# Values estimated by a neural network for known or invented materials

According to ML-r²SCAN, La<sub>2</sub>CoGa in P2<sub>1</sub>/m has a shear modulus G of 13.6 GPa.
At the ML-r2SCAN+rVV10 level, TlYGeSe3 in P21/m shows an effective mass of electrons of 0.41 m_0.